Machine-learning estimates for real and hypothetical materials:

ML-r²SCAN run on a-W53Fe47 (remark: a learned potential made the glass) finished: density (d) = 14.8 g cm⁻³
ML-r2SCAN+rVV10 with HSE06 band edges run on film of Ni(111) on AlF3(01−12) finished: barrier height ΦBn = 2.2 eV
ML-r2SCAN+rVV10 with HSE06 band edges run on NiAl(110)/single-layer Bi2Se3 junction (remark: this method failed a lab check) finished: barrier height ΦBn = -0.7 eV
ML-HSE run on MgHgSc3SbS8 (space group R3m, rhombohedral) finished: predicted band gap = 1.5 eV
ML-r2SCAN+U run on NaNiGaF6 (space group P-31c, trigonal) finished: K0 = 56 GPa
ML-r2SCAN+U and HSE06 run on Gd2CuMnO6 (space group C2/m) finished: static relative permittivity = 19
ML-r2SCAN with HSE06 band edges run on Suzuki-type Na6CdCl8, In substitutional on Cd (In_Cd) (remark: further charges may be stable) finished: trap level Et − Ev (+1/0) = 3.8 eV
ML-r2SCAN+rVV10 with HSE06 band edges run on GaS (space group P-6m2), O on S's site, in the growth that favours it most (remark: further charges may be stable) finished: formation energy (EF = Eg/2) = 0.7 eV